Approximate values from a learned model for real and hypothetical materials:

compound & space group & method & bulk elastic modulus [GPa] \\
\hline
Al3 B4 Li4 P3 S13 Zn3 & P$\bar{1}$, triclinic & ML-DFT-r2SCAN & 43.4 \\
Ag1 Be1 In1 S3 & I$\bar{4}$2d, tetragonal & ML-r2SCAN+rVV10 & 74 \\
Li3Hf4Ir4CuSb4 & P-43m & ML-DFT-r2SCAN & 152 \\
Cu3 S2 Se2 Ta1 & Cmm2, orthorhombic & ML-DFT-r2SCAN & 41.0 \\
Ba3PtGa & P21/m & ML-r2SCAN+rVV10 & 19.9 \\
Ga1 La3 N1 O14 Pa7 & P2$_1$/m, monoclinic & ML-DFT-r2SCAN & 142 \\
BaNi2Ge4Pd2 & I4/m & ML-DFT-r2SCAN & 103 \\
Al3 Pd1 Pt2 & C2/m, monoclinic & ML-DFT-r2SCAN & 182 \\
As4 Mg1 Se1 Tl4 & Cm, monoclinic & ML-r2SCAN+rVV10 & 41.7 \\
Ga1 Ir4 Sc5 & P4/mmm, tetragonal & ML-DFT-r2SCAN & 148 \\
Al2 In1 N8 Ta3 & P$\bar{1}$, triclinic & ML-DFT-r2SCAN & 202 \\
BaAu3Te3 & P63/m & ML-r2SCAN+rVV10 & 38.7 \\